According to ML-r²SCAN+U, nickel manganese hafnium oxide (Ni2MnHfO6) [Fm-3m, #225] has a modulus of rigidity of 108 GPa.
At the ML-r²SCAN+rVV10 level, amorphous Zn86Ba8P6 oxide (remark: a learned potential made the glass) shows a formation energy per atom (E_form) of -1.79 eV atom⁻¹.
According to ML-r²SCAN and r²SCAN+rVV10, scandium cobalt lead fluoride (ScCoPbF6) [P3m1, #156] has an electronic dielectric constant of 2.88.
At the ML model of the study of adsorption in HSE06+D4 (starting from r²SCAN's structures) level, a (112)-oriented surface of copper sulfide (Cu4S) [P-421c, #114] shows an E_ads(S) from HSE06+D4 of -0.87 eV.
At the ML-r²SCAN with HSE06 band edges level, NiAs on 3C-SiC(001) (remark: this method failed a lab check) shows an n-type Schottky barrier height of 0.60 eV.
At the ML-r²SCAN+rVV10 level, non-crystalline In–Ge–Se (39 at.% In, 10 at.% Ge and 51 at.% Se) (remark: a learned potential made the glass) shows a formation energy per atom (E_form) of -0.45 eV atom⁻¹.
According to ML-r²SCAN with HSE06 band edges, Mg on Sc's site in LaScO3 [Pnma] (remark: further charges may be stable) has an acceptor ionization energy (0/-) of 0.70 eV.
At the ML-r²SCAN+rVV10 with HSE06 band edges level, CoAl(110) on HfSiO4(101) (zircon structure) shows an n-type Schottky barrier height of 3.48 eV.